# Estimates from a network trained on simulations for real and hypothetical materials (not first-principles results)

Task: estimate the ML-HSE06 result for the vanadium oxide V2O5 (space group P21/c).
Answer: formation energy -2.3 eV per atom

Task: estimate the ML-r²SCAN result for AcCsO8Se2 (space group P21/m).
Answer: formation energy -1.7 eV per atom

Q: What does ML-r²SCAN give for AcGe2LaNi7P2 (space group P3m1)?
A: The formation energy is -0.7 eV per atom.

Task: estimate the ML-r2SCAN+rVV10 result for C12H13NO2 (space group P21).
Answer: formation energy -0.2 eV per atom